Approximate values: calculated results with some random noise added.

Property: (2+/0) defect level below the bottom of the conduction band; system: the yttrium-yttrium pair (Y_Sn–Y_Sn) in alpha-SnO; approximate HSE value: about 0.13 eV.
Estimated E_b for O_As[-] + Se_As[+] -> (O_As-Se_As)[0] (positive = bound) for the oxygen-selenium pair (O_As–Se_As) in zincblende GaAs (F-43m) (remark: the host may rearrange around O_As–Se_As(0); the host may rearrange around O_As(-1)) (approximate HSE): about 0.58 eV.
At the approximate r²SCAN level, the ΔE_seg (bulk Ge → interface) for Sn_Ge at the GaAs/Ge(110) heterointerface (impurity sheet density 1.46×10¹⁴ cm⁻²) is -0.12 eV.
The approximate r²SCAN+rVV10 with HSE06 band edges prediction for the conduction band offset ΔE_c (positive if lower in PtSeTe) of a MoSTe/PtSeTe van der Waals heterostructure is about 0.7 eV.
Turning to a Σ7(123) Mo GB whose interstitial site 2 is occupied by S, the approximate r²SCAN E_seg per defect amounts to about -3.1 eV.
Checked the approximate r²SCAN (VASP, relaxed, k points: 3) change in n-type Schottky barrier height for substitutional C on Ge site 24 (7 Ti neighbors) in the amorphous Ti0.50(Si,Ge)0.50 contact layer on Si0.5Ge0.5 (wide sample 6) and got 0.17 eV.
System: Mg migration by the vacancy mechanism in Al (Fm-3m, fcc, on Al's site, paired with a vacancy of Al); functional: approximate r²SCAN; migration barrier in all three dimensions: 0.78 eV.
